Estimates for ideal, clean interfaces

compound; functional; remark; interfacial work of separation [J/m²]
Y₂BiO₂(001) on top of hexagonal Si₃N₄(101̄0); ML-predicted r2SCAN+rVV10; this method failed a lab check: work of separation; 2.72
P4/mbm Hf3Ge2(111) on P63/mmc Zn(0001); ML-predicted r2SCAN+rVV10; -; 2.68
ThP(100) on top of hexagonal C(0001); ML-predicted r2SCAN+rVV10; -; 0.39
I4/mcm W5Si3(101) on Fm-3m LiI(111); ML-predicted r2SCAN+rVV10; this method failed a lab check: work of separation; 0.83
Ag₂SiO₃(001) on top of AlTaO₄(010); ML-predicted r2SCAN+rVV10; -; 1.28
Mo₅Si₃(110) on top of Nb₄O₅(100); ML-predicted r2SCAN+rVV10; -; 3.96
Ta₂B(101) on top of LuS(100); ML-predicted r2SCAN+rVV10; -; 2.91
P-421m AgYTe2(100) on P21/m TiS3(10-1); ML-predicted r2SCAN+rVV10; -; 0.23